# Values estimated by a neural network for real and hypothetical materials (not first-principles results)

compound & space group & method & predicted VBM–CBM gap [eV] \\
\hline
NiPd5Se12 & P63/m & ML-r2SCAN+rVV10 & 0.00 \\
La4RhInGe4 & C2/m, no. 12 & ML-r2SCAN meta-GGA & 0.00 \\
HfMgZr9Mn3In4 & Pmmm & ML-r2SCAN meta-GGA & 0.00 \\
MnCoIrGe & F-43m, no. 216 & ML-r2SCAN meta-GGA & 0.00 \\
Ni5Ga2Si & I4/mmm, no. 139 & ML-r2SCAN meta-GGA & 0.00 \\
ordered Sr0.25Ca0.75Ag2 & R3m, no. 160 & ML-r2SCAN meta-GGA & 0.00 \\
LaNiCuP2 & I-4m2, no. 119 & ML-r2SCAN meta-GGA & 0.00 \\
Mn2CrSbO6 & P21/c, no. 14 & ML-r2SCAN meta-GGA & 1.97 \\